In place of calculations or measurements, all entries below give a machine-learned model's estimate of what the named method would yield. Some random noise has been added.

We report the ML-estimated HSE06 binding energy for a defect pair in ZnSe with substitutional Au on the Zn site next to C occupying one Se site (remark: all defects neutral) as 0.9 eV.
ML-estimated HSE06 | Si on the B sublattice directly beside Ga on the B sublattice in cubic BN | neutral complex binding energy | 1.0 eV
Estimated binding energy (cost of moving the two defects far apart, all species neutral) for the centre in monolayer WSe2 resulting from the capture of the Sc adatom by a vacancy on the Se sublattice (ML-estimated HSE06): 3.6 eV.
For reference, the ML-estimated HSE06 neutral-pair binding energy (positive when the pair is more stable than its separate neutral parts) for an interstitial F atom as a nearest neighbour of one P atom in place of a host O atom in α-Al2O3 is 2.24 eV.
The short answer is that the ML-estimated HSE06 binding energy (neutral pair relative to its separate neutral parts, positive if bound) for the nearest-neighbour pair of an interstitial Nb atom and one Mn atom in an interstitial position in θ-Al2O3 is 3.1 eV.
Entry for the 1NN complex of substitutional Br on the S site with an interstitial Al atom in zinc-blende ZnS: ML-estimated HSE06 neutral-pair binding energy = 1.1 eV.
For a system consisting of an extra Pd atom on the monolayer directly beside a single Co adatom in monolayer WS2, the ML-estimated HSE06 neutral-pair binding energy is about 1.5 eV.
Using ML-estimated HSE06, we find that the pair dissociation energy (energy needed to split the neutral pair into isolated neutral defects) for Mn at an interstitial site directly beside Sc at a site normally held by Ge in rutile GeO2 is 3.9 eV.
In this work, the complex binding energy (sum of the two neutral formation energies minus that of the neutral pair) for Bi on the Te sublattice in the first coordination shell of the Sb_Te substitutional defect in zinc-blende ZnTe at the ML-estimated HSE06 level is 0.28 eV.
The ML-estimated HSE06 functional places the binding energy (separated minus paired, all defects neutral) for a single B interstitial and C at an interstitial site side by side in wurtzite BeO at 4.63 eV.
We report the ML-estimated HSE06 binding energy (neutral pair relative to its separate neutral parts, positive if bound) for the nearest-neighbour configuration of Sc at a site normally held by Zr and As at a site normally held by O in ZrSiO4 as 1.7 eV.
Our ML-estimated HSE06 estimate of the defect-pair binding energy (all species neutral, positive for attraction) for a vacancy on the W sublattice in bulk 2H-WSe2 after capturing an interstitial Ru atom is 4.28 eV.
As for the Mn_i defect in the first coordination shell of the S interstitial in wurtzite AlN, the neutral-pair binding energy (positive when the pair is more stable than its separate neutral parts) with ML-estimated HSE06 comes out at 3.2 eV.
Q: What is the ML-estimated HSE06 pair binding energy (neutral charge states, negative if unbound) for zinc-blende CdTe with the Be-on-Cd substitution sitting right next to a single H interstitial? A: about 0.8 eV.
